{"compound": "a-Ti17.9La11.7Al6.9O63.6", "method": "ML-r2SCAN+rVV10", "remark": "a learned potential made the glass", "modulus of elasticity [GPa]": 105}
{"compound": "amorphous Al40Ba31Mo29 oxide", "method": "ML-r2SCAN+rVV10", "remark": "a learned potential made the glass", "modulus of elasticity [GPa]": 52}